All results below come from a machine-learned surrogate that estimates what the named method would give; none is a calculation or measurement. Some random noise has been added.

As for an interface between Ir$_{2}$Si and SiGe(110) containing the Al interstitial (remark: an idealized interface), the solute segregation energy (energy with the dopant at its preferred interface site less that with it in the semiconductor) with ML-estimated r2SCAN comes out at about -3.3 eV.
If you need the interfacial segregation energy for interstitial Mn in the interfacial region of Hf$_{2}$Cu/SiGe(110) (remark: an idealized interface), ML-estimated r2SCAN gives -2.2 eV.
In the ML-estimated r2SCAN description of the In-on-Ge substitution at the interface that Ge(110) forms with ZrC (remark: an idealized interface), the segregation energy (dopant energy at the best interface site minus that inside the semiconductor) is -0.8 eV.
If you need the interface segregation energy (referenced to the dopant inside the semiconductor, negative if the best interface site attracts it) for one Ru atom in an interstitial position placed at the Pd (fcc)-on-SiGe(110) interface (remark: an idealized interface), ML-estimated r2SCAN gives -2.6 eV.
For Cu at an interstitial site at the interface of a-Ta$_{0.9}$Nb$_{0.1}$O$_{2.5}$ on Si(001) (remark: an idealized interface; a learned potential made the glass), the solute segregation energy (energy with the dopant at its preferred interface site less that with it in the semiconductor) at the ML-estimated r2SCAN level of theory is -0.6 eV.
If you need the segregation energy (minimum dopant energy over interface sites minus its energy within the semiconductor) for the La (fcc)/Si(110) interface with a single Cu interstitial (remark: an idealized interface), ML-estimated r2SCAN gives -2.01 eV.
The predicted energy of segregation (dopant at the optimal interface site minus dopant in the semiconductor) for the V$_{3}$Si (A15)/Ge(110) interface with an interstitial Ti atom (remark: an idealized interface), using ML-estimated r2SCAN, is about -2.6 eV.
Within ML-estimated r2SCAN, the minimum segregation energy (interface minus semiconductor interior, at the most favourable site) for Se on a host lattice site at the interface between Zn and Si(001) (remark: an idealized interface) comes to -1.66 eV.
Based on ML-estimated r2SCAN, the segregation energy per dopant atom for the Zn_i defect placed at the EuSi$_{2}$-on-Si(001) interface (remark: an idealized interface) is estimated at about -2.14 eV.
We consider the Pt_i defect located at the Si(001)/Pt boundary (remark: an idealized interface), for which the ML-estimated r2SCAN segregation energy (minimum dopant energy over interface sites minus its energy within the semiconductor) is -2.00 eV.
The value we adopt for the ML-estimated r2SCAN best-site segregation energy (interface minus semiconductor interior) of the Pt_i defect in the interfacial region of a-Ga$_{2}$O$_{3}$/Si(001) (remark: an idealized interface; a learned potential made the glass) is about -0.9 eV.
The interfacial segregation energy (energy at the preferred interface site, taking the semiconductor interior as zero) obtained with ML-estimated r2SCAN for the Li_i defect in the interfacial region of Nb (bcc)/SiGe(110) (remark: an idealized interface) is about -1.1 eV.
The value we adopt for the ML-estimated r2SCAN best-site segregation energy (interface minus semiconductor interior) of Sc at an interstitial site in the interfacial region of ScPd$_{3}$/Si(111) (remark: an idealized interface) is -2.2 eV.
Note that the ML-estimated r2SCAN interface segregation energy (lowest-energy interface site minus semiconductor bulk site) for ZrNi$_{2}$Ga on SiGe(001) with interstitial Fe at the interface (remark: an idealized interface) is about -3.3 eV.
The ML-estimated r2SCAN number for the energy of segregation (dopant at the optimal interface site minus dopant in the semiconductor) of the C-on-Si substitution at the buried interface of Ni$_{4}$B$_{3}$-covered Si(001) (remark: an idealized interface) is about -0.6 eV.
The ML-estimated r2SCAN number for the solute segregation energy (energy with the dopant at its preferred interface site less that with it in the semiconductor) of the Mg_Si substitutional defect at the buried interface of Pd$_{5}$B$_{2}$ (relaxed from COD 1525620)-covered Si(001) (remark: an idealized interface) is -3.6 eV.
At the ML-estimated r2SCAN level, the best-site segregation energy for the Zr_i defect placed at the Y$_{5}$Si$_{3}$-on-Ge(001) interface (remark: an idealized interface) is -3.1 eV.
The table lists the ML-estimated r2SCAN segregation energy per atom (most stable interface position minus a position inside the semiconductor) for the Au interstitial at the interface that Si(110) forms with RhSi (remark: an idealized interface) as -2.7 eV.
